Surrogate-model predictions:

Compound, Space group, Functional, Poisson ratio
CaNi3ZnAl, #189, ML-DFT (r2SCAN), 0.29
TaVCrMoIr12, #38, ML-DFT (r2SCAN), 0.26
Gd2Si4O11, #29, ML-DFT (r2SCAN), 0.25
Eu4OBr6, P63mc, ML-r2SCAN+rVV10, 0.32
Fe(ScH4)2, #142, ML-DFT (r2SCAN), 0.22
Ti4Hf3ZrN8, #166, ML-DFT (r2SCAN), 0.24
Sr2Po7PdAu4Se8O48, #23, ML-DFT (r2SCAN), 0.27
GdCuAl, #189, ML-DFT (r2SCAN), 0.28
CaRhGa4, #191, ML-DFT (r2SCAN), 0.27
Cs2KBi3Te6, #11, ML-r2SCAN+rVV10, 0.27
Sc2S, #164, ML-r2SCAN+rVV10, 0.25
C12H28O4P2S4, #2, ML-r2SCAN+rVV10, 0.29
Ba4PdZn3, #25, ML-DFT (r2SCAN), 0.36
Sr2W2O5, #12, ML-DFT (r2SCAN), 0.31
Ca4Zn3F14, P-62m, ML-DFT (r2SCAN), 0.33
Bi2AlS, #71, ML-DFT (r2SCAN), 0.31
Cu2Ir3Si, #166, ML-DFT (r2SCAN), 0.34
CrPd3, #157, ML-DFT (r2SCAN), 0.36
Y2TlO, P-3, ML-DFT (r2SCAN), 0.28
PtSiOS2, #12, ML-r2SCAN+rVV10, 0.28
Co3Ir3Ga8, #71, ML-DFT (r2SCAN), 0.31
Cu5SnHgSe2S5, #8, ML-r2SCAN+rVV10, 0.37
BaPr2Y2O7, #136, ML-DFT (r2SCAN), 0.30
TiRh6Si6, #191, ML-DFT (r2SCAN), 0.29